Rough figures, taken from calculations and perturbed at random.

Checked the approximate hybrid DFT (HSE06) transition level below conduction band (+1/0) for P on Si's site next to a vacancy of Si in zinc-blende SiGe (F-43m, an ordered alloy) (remark: P_Si–v_Si(+1) can rearrange into a lower defect; P_Si–v_Si can rearrange into a lower defect) and got about 0.93 eV.
Checked the approximate r2SCAN with HSE06 band edges hole barrier for TiH2 on SiGe(110) (remark: this method failed its lab check) and got about 0.72 eV.
Property: vacancy formation energy; system: vacancy-assisted diffusion of substitutional vanadium on aluminum sites in aluminium (Fm$\bar{3}$m, fcc); approximate DFT (r2SCAN) value: 0.68 eV.
The approximate r2SCAN+rVV10 with HSE06 band edges value of the conduction offset (film less substrate) for the Sb$_2$Te$_3$ (0001)/trigonal La$_2$O$_3$ (01$\bar{1}$1) interface is about -3.84 eV.
If you need the work of separation for CoSi (111) on SmSI (0001) (remark: this method failed a lab check: work of separation), approximate r2SCAN+rVV10 gives 0.14 J/m².
Result for Rh(001) on Y2O3(110) (bixbyite structure), approximate r2SCAN+rVV10 with HSE06 band edges level, electron barrier: about 3.27 eV.
For the binding energy (positive if they attract) (between neutral defects) of a beryllium–indium defect pair (BeGa–InGa) in monoclinic gallia, approximate hybrid DFT (HSE06) yields 0.07 eV.
The transition level below conduction band (+6/+4) for a gallium–nitrogen defect pair (GaHf–NO) in ordered Hf$_{0.5}$Zr$_{0.5}$O$_2$ (Pc, chemically ordered alloy) (remark: Ga_Hf–N_O(+6) may not be converged; Ga_Hf–N_O(+4) has rearranged away from the named sites), according to approximate hybrid DFT (HSE06), is 4.5 eV.
Entry for Zr migration by the vacancy mechanism in TiSi2 (Fddd, C54, on Ti's site, paired with a vacancy of Ti): approximate DFT (r2SCAN) top of the highest hop in which the guest moves = 4.40 eV.
If you need the transition level above valence band (-2/-4) for a magnesium–vacancy defect pair (MgHf–VO) in ordered Hf$_{0.5}$Zr$_{0.5}$O$_2$ (Pc, chemically ordered alloy), approximate hybrid DFT (HSE06) gives about 5.31 eV.
The entry for a fluorine–vacancy defect pair (FO–VN) in sinoite (disilicon dinitride oxide) (remark: F_O–v_N(+4) may not be converged; F_O–v_N can rearrange into a lower defect; at or just beyond a band edge in HSE06) records the approximate DFT (r2SCAN) transition level above valence band (+4/+2) as -0.86 eV.
The approximate DFT (r2SCAN) result for the unrelaxed work of separation of a Re$_3$Ru electrode on a-SiO$_2$ (remark: a learned potential made the glass) is about 1.22 J/m².
